Rough figures, taken from calculations and perturbed at random.

This section concerns interstitial Fe (Fe_i) diffusion in monoclinic ZrO2 (q = 0, unpaired electrons: 2), whose (1 0 0) in-plane migration barrier in approximate r2SCAN is about 1.8 eV.
The 3D migration energy barrier E_m for interstitial N (N_i) diffusion in bixbyite Sc2O3 (q = +3), according to approximate HSE06, is 0.2 eV.
In the approximate r2SCAN description of Mo migration by the interstitial mechanism in ZnTe (F-43m, zinc-blende, charge 0) (remark: The search reached its limit of time before it had tried every likely hop, so a lower path is likelier than usual; At the highest saddle the closed shell isn't the lowest electronic state; If the spin changes on the way, to 4 unpaired electrons, the barrier in r2SCAN could be as low as 0.58 eV; If the spin changes on the way, to 4 unpaired electrons, the barrier in HSE06 could be as low as 0.59 eV; If the spin changes on the way, to 2 unpaired electrons, the barrier in r2SCAN in the smaller cell could be as low as 1.16 eV), the 3D migration energy barrier E_m is about 1.98 eV.
For a system consisting of interstitial Mn (Mn_i) diffusion in AlN (q = +1) (remark: The lowest form's or the saddle's largest moves, in the smaller cell and then in HSE06, add up to over 0.8 Å, so HSE06's value is less sure; At the highest saddle the closed shell isn't the lowest electronic state; If the spin changes on the way, to 4 unpaired electrons, the barrier in r2SCAN could be as low as 0.92 eV; If the spin changes on the way, to 4 unpaired electrons, the barrier in HSE06 could be as low as 0.72 eV; If the spin changes on the way, to 2 unpaired electrons, the barrier in r2SCAN in the smaller cell could be as low as 1.69 eV), the approximate HSE06 (0 0 1) in-plane migration barrier is 3.8 eV.
Approximate r2SCAN puts the 3D migration energy barrier E_m for interstitial La (La_i) diffusion in 3C-SiC (q = +3) at about 3.0 eV.
Approximate r2SCAN predicts the 3D migration energy barrier E_m for diffusion of the Pd_Ta-V_Ta complex in rock salt TaC (remark: The lowest form has the vacancy as far from the guest as the definition allows, so they may repel, and be kept together only by the definition) to be 4.40 eV.
Going by approximate r2SCAN, the 3D migration energy barrier E_m for diffusion of the Nb_Ta-V_Ta complex in bcc Ta should be about 0.4 eV.
Method: approximate HSE06; property: (0 0 1) in-plane migration barrier; structure: Sc migration by the vacancy mechanism in BeO (P63mc, wurtzite, on Be's site, paired with a vacancy of Be, charge -1); value: 2.25 eV.
Estimated 3D migration energy barrier E_m for interstitial Mg (Mg_i) diffusion in bixbyite Y2O3 (q = +2) (approximate HSE06): 0.5 eV.
With approximate r2SCAN, the 3D migration energy barrier E_m for Ti migration by the interstitial mechanism in Sc2O3 (Ia-3, bixbyite, charge +2, unpaired electrons: 2) is 2.37 eV.
What does approximate HSE06 give for the 3D migration energy barrier E_m of interstitial Zn (Zn_i) diffusion in CdTe (q = +2)? about 0.80 eV.
For a system consisting of interstitial Cu (Cu_i) diffusion in ZnTe (q = +1), the approximate r2SCAN 3D migration energy barrier E_m is 0.4 eV.
[approximate HSE06] The 3D migration energy barrier E_m for interstitial Ar (Ar_i) diffusion in bixbyite Y2O3 (q = 0) is 2.18 eV.
